About these data: all values are estimated by a machine-learned model of the named method and are neither calculated nor measured. Some random noise has been added.

The entry for the B–Ag complex (Bᵢ–Ag_Hf) in hafnium zirconate (Pc, no. 7, alloy in an ordered configuration) records the estimated HSE06 binding energy of the complex for neutral pair from neutral constituents (positive = bound) as about 6.2 eV.
The E$_{bind}$ for neutral defects (energy released on pairing) for the titanium–aluminum complex (Ti$_\text{i}$–Al$_\text{i}$) in 2H-WSe$_{2}$, according to estimated HSE06, is about 0.02 eV.
The estimated HSE06 functional places the pairing energy (neutral defects, positive = bound) for a pair made of a tantalum-on-aluminum substitution and a chlorine interstitial in alpha-aluminium oxide at about 7.3 eV.
For a defect pair of ruthenium in an interstitial position and an yttrium-on-titanium substitution in rutile (titania), we find the estimated HSE06 binding energy of the complex for neutral defects (energy released on pairing) to be about 3.3 eV.
In this work, the E$_b$ (positive = bound) for neutral pair from neutral constituents for a nearest-neighbor Te$_\text{O}$–V$_\text{O}$ pair in ordered Hf$_{0.5}$Zr$_{0.5}$O$_2$ (No. 7, long-range-ordered alloy) at the estimated HSE06 level is 1.9 eV.
Here the Eb (neutral defects, > 0 is attractive) for Cr on Sn's site next to Mg on Sn's site in rutile SnO2 (P42/mnm) is given by estimated HSE06 as 1.6 eV.
